Estimates from a network trained on simulations.

crystal; theory; remark; work of separation W_sep [J/m^2]
hafnium carbide (110) (rock salt structure) covered by beryllium(0001); ML-r2SCAN+rVV10; this method failed a lab check; 3.95
carbon(111) (diamond structure) covered by platinum(111); ML-r2SCAN+rVV10; this method failed a lab check; 2.08
bismuth oxychloride (001) (matlockite structure) covered by Pt3Sn(111); ML-r2SCAN+rVV10; this method failed a lab check; 0.39
tantalum carbide (110) (rock salt structure) covered by nickel(001); ML-r2SCAN+rVV10; this method failed a lab check; 4.75